{"compound": "Hg2Sr9Te6(10-1) surface", "space_group": "P21/c, No. 14", "method": "ML-r2SCAN+rVV10", "ionization potential [eV]": 3.37}
{"compound": "FeTi4SbO12", "space_group": "Fdd2", "system": "(100) surface", "method": "ML-r²SCAN", "surface energy [J/m2]": 0.96}
{"compound": "Al3BaRbS6", "space_group": "Cc, No. 9", "method": "ML-r²SCAN", "static dielectric constant": 9.0}
{"compound": "Pb3Sr2Se2S3", "space_group": "P21, No. 4", "method": "ML-r2SCAN+rVV10", "hole mass [m_e]": 0.51}
{"compound": "Fm-3m Co2MnSi(111) on Ibam Ba2ZnAs2(010)", "method": "ML-r2SCAN+rVV10 with HSE06 band edges", "remark": "this method failed a lab check", "electron barrier [eV]": 0.19}
{"compound": "CrSr2MgN4", "space_group": "Pmn21, No. 31", "method": "ML-r²SCAN", "hole mass [m_e]": 1.87}
{"compound": "VMnZn3N4", "space_group": "P-421m, No. 113", "method": "ML-r²SCAN", "formation energy [eV/atom]": -0.46}
{"compound": "CdZnSi2As4", "space_group": "I-4", "system": "Ge on Si's site", "method": "an ML model of the study of a defect (r2SCAN, against HSE06's band edges)", "remark": "further charges may be stable", "defect's formation energy in mid-gap, under the growth that favours it [eV]": 0.05}
{"compound": "CuLiBO3", "space_group": "P-1, No. 2", "method": "ML-HSE06", "electronic permittivity": 3.10}
{"compound": "W5Sb", "space_group": "Cmmm, No. 65", "method": "ML-r²SCAN", "formation energy [eV/atom]": 0.23}
{"compound": "Pb2O3 (100) on NaCl (110)", "method": "ML-r2SCAN+rVV10", "remark": "this method failed a lab check", "work of separation [J/m²]": 0.46}
{"compound": "RhZrGe", "space_group": "R3m, No. 160", "method": "ML-r²SCAN", "estimated band gap [eV]": 0.00}